{"compound": "N3In4Sn", "space_group": "#12", "method": "ML-r2SCAN", "atomic volume [Å3/atom]": 18.7}
{"compound": "SrZn2O3", "space_group": "Cmc21", "method": "ML-r2SCAN", "atomic volume [Å3/atom]": 14.1}